| compound | symmetry | theory | result |
|---|---|---|---|
| Ti₄Sn₃WO₁₇ | P2₁/c | ML-r²SCAN | mean lattice thermal conductivity with one isotope of each element at 300 K by the Boltzmann equation in r2SCAN 6 W/(m K) |
| molybdenum containing dissolved zinc at 650 kelvin | - | ML-r²SCAN | free energy of segregation to grain boundaries -0.5 eV |